Estimated by a model fitted to DFT

crystal  symmetry  case  theory  migration barrier [eV]
SiC  F-43m  N_i migration, 3C, 2- charge state  ML-r2SCAN  2.12